Estimated by a model fitted to DFT

monoclinic HfO₂ in #14, Cu–Cu complex (Cuᵢ–Cuᵢ)
functional: ML-estimated HSE06 hybrid DFT
binding energy (> 0 is attractive) for neutral defects: 1.31 eV